Al5As2PS3 (Pmm2) was studied in ML-HSE06, where its ε_inf equals 5.9.